Machine-learned estimates follow: all values approximate what the named method would give, and none is a calculation or measurement. Some random noise has been added.

ML-DFT-r2SCAN puts the bulk-to-interface transfer energy (dopant energy at the best interface site minus that in the semiconductor) for the NbAl₃/Si (100) interface with silver at an interstitial site (remark: an idealized interface) at about -0.96 eV.
If you need the total cluster binding energy for the dopant-decorated vacancy BiP3V in diamond cubic Si (Fd-3m) (remark: all defects neutral), ML-DFT-HSE06 gives 6.8 eV.
Entry for a complex of a La atom occupying a Hf lattice site and an Au interstitial defect in o-HfO₂ (#29): ML-DFT-HSE06 binding energy for neutral pair from neutral constituents (positive = bound) = 1.74 eV.
For the Mo/Si (100) heterointerface hosting interstitial chlorine (remark: an idealized interface), the ML-DFT-r2SCAN segregation energy is -2.5 eV.
For the interface segregation energy (lowest-energy interface site minus semiconductor bulk site) of a single aluminum interstitial at the plane of contact between PtGe₂ and Si (100) (remark: an idealized interface), ML-DFT-r2SCAN yields about -3.24 eV.
